A fitted model's guesses for materials that may not exist:

InAs0.375P0.625/In0.375Al0.625P on GaAs(001)
functional: ML-HSE06 + spin-orbit coupling
remark: this method failed a lab check
conduction band offset E$_c$(In$_{0.375}$Al$_{0.625}$P) − E$_c$(InAs$_{0.375}$P$_{0.625}$): 0.4 eV

cubic YNiSb(110)/triclinic Ca$_2$V$_2$O$_7$(101) heterojunction
functional: ML-r2SCAN+rVV10 with HSE06 band edges
valence band offset E$_v$(YNiSb) − E$_v$(Ca$_2$V$_2$O$_7$): 3.9 eV

cubic ZnTe(110)/cubic Sr$_3$BiN(110) heterojunction, lattice match 2
functional: ML-r2SCAN+rVV10 with HSE06 band edges
valence band offset E$_v$(ZnTe) − E$_v$(Sr$_3$BiN): -1.7 eV

BaPtTaO$_6$ (Cm, monoclinic)
functional: ML-r2SCAN
bulk elastic modulus: 106 GPa

ZrI$_2$Br (Cmcm, orthorhombic)
functional: ML-r2SCAN+rVV10
estimated band-gap energy: 0.1 eV

HfPt$_3$ (P6$_3$/mmc, hexagonal), (Pt_Hf + Hf_Pt) defect complex, charge: 0
functional: ML-r2SCAN
swap energy ΔE$_{swap}$ for two nearby atoms: 4.0 eV

In$_5$S$_5$Cl (Pmn2$_1$, orthorhombic)
functional: ML-r2SCAN+rVV10
average electron effective mass: 0.6 m₀

NaRb$_2$GdH$_6$ (I4/m, tetragonal)
functional: ML-r2SCAN
average electron effective mass: 1.0 m₀

CdHfP$_2$ (I$\bar{4}$2d, tetragonal), Cd-site Y (Y$_\text{Cd}$)
functional: ML-HSE06
remark: further charges may be stable
transition level ε(+/0) measured from the VBM: 1.9 eV

Ba$_2$AuPd$_6$Ga (C2/m, monoclinic)
functional: ML-r2SCAN
ΔH$_f$: -0.6 eV per atom

CrMnTaGe (F-43m)
functional: ML-r2SCAN
ΔH$_f$: 0.0 eV per atom

HfTiO$_4$ (hafnium titanate) (P2$_1$2$_1$2$_1$, orthorhombic)
functional: ML-r2SCAN
ion-clamped dielectric constant: 5.5

I-4 ZnIn2Te4(100) on Pm-3m Sr3BiN(110)
functional: ML-r2SCAN+rVV10 with HSE06 band edges
valence band offset E$_v$(ZnIn$_2$Te$_4$) − E$_v$(Sr$_3$BiN): -1.0 eV

InAlAs (In content 68.75%)/AlGaSb (Al content 62.5%) heterostructure grown on AlAs$_{0.375}$Sb$_{0.625}$(001)
functional: ML-HSE06 + spin-orbit coupling
remark: this method failed a lab check
conduction band offset E$_c$(Al$_{0.625}$Ga$_{0.375}$Sb) − E$_c$(In$_{0.6875}$Al$_{0.3125}$As): 0.8 eV

Sc3CoC4 on 3C-SiC(110)
functional: ML-r2SCAN
interfacial energy σ: 1.9 J m⁻²

Ga$_3$SbSe$_3$ (R3m, rhombohedral)
functional: ML-G0W0 with spin-orbit coupling
estimated band-gap energy: 1.1 eV

HfVAl (Imma), (100) surface
functional: ML-r2SCAN
surface energy σ: 2.1 J m⁻²

a-Ti$_{22}$Si$_{13.5}$O$_{51.6}$N$_{12.9}$
functional: ML-HSE06
remark: a learned potential made the glass
estimated gap with tail states: 3.1 eV

Ba3MoW2O3F12 (P-1)
functional: ML-r2SCAN+U
average electron effective mass: 12 m₀

amorphous Hf76Cr24 oxide
functional: ML-r2SCAN+rVV10
remark: a learned potential made the glass
elastic modulus: 124 GPa

InGaAs (In content 68.75%)/Hg$_{0.1875}$Mg$_{0.8125}$Se$_{0.875}$Te$_{0.125}$ heterostructure grown on In$_{0.375}$Al$_{0.625}$Sb(001)
functional: ML-HSE06 + spin-orbit coupling
remark: this method failed a lab check
valence band offset E$_v$(In$_{0.6875}$Ga$_{0.3125}$As) − E$_v$(Hg$_{0.1875}$Mg$_{0.8125}$Se$_{0.875}$Te$_{0.125}$): 1.0 eV

MgGaSbSe (R3m), Se on Sb's site, in the growth that favours it most
functional: ML-r2SCAN+rVV10 with HSE06 band edges
remark: further charges may be stable
defect formation enthalpy with the Fermi energy at midgap: 1.2 eV

InAsP (P content 6.25%)/In$_{0.0625}$Al$_{0.8125}$Ga$_{0.125}$As$_{0.1875}$Sb$_{0.8125}$ heterostructure grown on InAs(001)
functional: ML-HSE06 + spin-orbit coupling
remark: this method failed a lab check
valence band offset E$_v$(InAs$_{0.9375}$P$_{0.0625}$) − E$_v$(In$_{0.0625}$Al$_{0.8125}$Ga$_{0.125}$As$_{0.1875}$Sb$_{0.8125}$): -0.2 eV

amorphous SiO2/HfO2 with an oxide layer of 50% Al and 50% Ra
functional: ML-r2SCAN
remark: a learned potential made the glass; this method failed a lab check; the HfO2 is largely crystalline
V$_t$ shift: -0.61 V